Estimates from a network trained on simulations for materials that may not exist.

## KRb5H6 (space group C2/m)
ML-r²SCAN+rVV10 results
mean electron mass: 0.53 m_e

## Sr2OClBr (space group C2/m)
ML-r²SCAN+rVV10 results
mean electron mass: 0.42 m_e

## Al5AgO8 (space group P21/m)
ML-r²SCAN+rVV10 results
mean electron mass: 0.54 m_e

## C2H2O4Ra (space group P212121)
ML-r²SCAN+rVV10 results
mean electron mass: 4.5 m_e